Estimated by a model fitted to DFT

At the ML-estimated HSE06 level, the (Se(O) + Co(i)) complex in baddeleyite-type hafnium dioxide shows a binding energy E_b (positive = bound) for Fermi level at the host's own trapped hole's level of -3.9 eV.